Values estimated by a neural network.

CsAgHgTe2 (C2/m)
functional: ML-r²SCAN+rVV10
bulk modulus B_0: 22.6 GPa

K₂PtI₄ (I4/mmm, tetragonal)
functional: ML-r²SCAN+rVV10
effective mass of a hole (m*_h): 3.09 m₀

MnGa₃O₆ (P1̄, triclinic)
functional: ML-r²SCAN
α_V/3 at 300 K: 5.9 ppm/°C

amorphous Ti0.6Pb0.4O2 on 4H-SiC
functional: ML-r²SCAN with hybrid band edges
remark: a learned potential made the glass; this method failed a lab check
conduction band discontinuity (barrier for electrons): -0.36 eV